# ML estimates for possibly hypothetical materials (not first-principles results)

Calculations on AlAs/In0.1875Al0.75Ga0.0625As0.875Sb0.125, coherently strained to (001)-oriented InP with ML-HSE06 with spin–orbit coupling (remark: this method failed a lab check) yield an Ev(AlAs) - Ev(In0.1875Al0.75Ga0.0625As0.875Sb0.125) of -0.20 eV.
Calculations on Co2FeAl (111) on TbNiSb (110) with ML-r²SCAN+rVV10 (remark: this method failed a lab check) yield a work per unit area to separate the interface into two free surfaces of 3.05 J/m2.
Calculations on Sr3Ti4O11 (space group Cmmm) with ML-DFT (r2SCAN) (remark: without LO-TO splitting) yield a highest optical phonon frequency at Γ of 832 cm-1.
With ML-r²SCAN+rVV10, we obtain for amorphous In55N45 oxide (remark: a learned potential made the glass) a gravimetric density of 5.45 g cm⁻³.
Calculations on Na3CoPd2O6 (space group C2/m) with ML-hybrid DFT (HSE06) yield a predicted bandgap of 2.02 eV.
With ML-r²SCAN with HSE06 band edges, we obtain for the Ga vacancy (V_{Ga}) in GaAl26P27 (space group F-43m) (defect formation energy minimized over growth conditions) (remark: further charges may be stable) a formation energy with the Fermi level at midgap of 3.66 eV.
Calculations on the (110) surface plane of Nb6ReIr (space group Pm-3) with ML-DFT (r2SCAN) yield a vacuum work function of 3.80 eV.
Calculations on amorphous Ta85Zr15 oxide with ML-DFT (r2SCAN) (remark: a learned potential made the glass) yield a static k value of 19.6.
Calculations on the (001) surface plane of Ba3Al2P4 (space group Pnma) (from the bulk band edges) with ML-hybrid DFT (HSE06) yield an IP of 3.79 eV.
Calculations on SrAgScTe3 (space group Cmcm) with ML-DFT (r2SCAN) yield a high-frequency dielectric constant ε∞ (r2SCAN) of 9.6.
Calculations on Ni in dilute solid solution in tungsten (space group Im-3m) with ML-DFT (r2SCAN) yield a ΔH_sol (elemental solute reference) of 1.28 eV.
With ML-DFT (r2SCAN), we obtain for Ti9Ag8Ge12Pt4 (space group P-4m2) an electrical resistivity at 300 K of 76 uOhm cm.